Formula; Symmetry; System; Functional; Remark; Result
Mn-Pd compound Mn₇Pd₉; I4/mmm; Mn–Pd antisite pair, charge: 0; ML-DFT-r2SCAN; -; formation energy of a pair of neighbouring anti-site defects 0.3 eV
bilayer Co3Te4; -; -; ML-r²SCAN+rVV10; this method failed a lab check; work of separation 0.56 J/m2
MgCu2 on GaSb(110); -; -; ML-DFT-r2SCAN; -; energy per unit interface area 0.5 J/m2
BaMgS₂ (barium magnesium sulfide); Pnma; -; ML-r²SCAN and r²SCAN+rVV10; -; high-frequency dielectric constant ε∞ 4.6